Estimated by a model fitted to DFT

compound, theory, remark, work of separation [J/m²]
NiAl(110) on a Sn-ended Ti2SnC(0001) (211 MAX structure) substrate, ML-r²SCAN+rVV10, "this method has passed no lab check, and failed one on pairs that react", 2.06
P4/mcc TaTe4(110) on Pnma Ca3AsN(100), ML-r²SCAN+rVV10, this method failed a lab check: work of separation, 0.94
Na(110) on a TiSi2(010) (C49 structure) substrate, ML-r²SCAN+rVV10, "this method has passed no lab check, and failed one on pairs that react", 1.21
4H SiC(11-20) covered by CoSn(10-10), ML-r²SCAN+rVV10, this method failed a lab check: work of separation, 2.69